{"formula": "Ca2Ag2Ga3", "sg": "C2/m, monoclinic", "xc": "ML-r²SCAN", "ħω_p [eV]": 4.67}
{"formula": "La2Co2Ge", "sg": "C2/c", "xc": "ML-r²SCAN", "ħω_p [eV]": 1.65}
{"formula": "ScZr3Pt2", "sg": "Pmc21, orthorhombic", "xc": "ML-r²SCAN", "ħω_p [eV]": 2.43}
{"formula": "La3AlSiRh3", "sg": "Pca21, orthorhombic", "xc": "ML-r²SCAN", "ħω_p [eV]": 2.39}
{"formula": "VMn2CoGa4", "sg": "P4/mmm, tetragonal", "xc": "ML-r²SCAN", "ħω_p [eV]": 3.77}
{"formula": "CaMg5Ir2", "sg": "Immm, orthorhombic", "xc": "ML-r²SCAN", "ħω_p [eV]": 4.48}
{"formula": "Ca2MgCu2", "sg": "P4/mbm, tetragonal", "xc": "ML-r2SCAN+rVV10", "ħω_p [eV]": 4.73}
{"formula": "RhPtGe4", "sg": "R-3m, rhombohedral", "xc": "ML-r²SCAN", "ħω_p [eV]": 5.50}
{"formula": "Ba2OSi", "sg": "P21/m, monoclinic", "xc": "ML-r²SCAN", "ħω_p [eV]": 1.29}
{"formula": "Hf3Cu2", "sg": "I4/mmm, tetragonal", "xc": "ML-r²SCAN", "ħω_p [eV]": 3.77}
{"formula": "NiYPt6", "sg": "P4/mmm", "xc": "ML-r²SCAN", "ħω_p [eV]": 4.28}
{"formula": "Ti5Se8", "sg": "C2/m, monoclinic", "xc": "ML-r2SCAN+rVV10", "ħω_p [eV]": 1.79}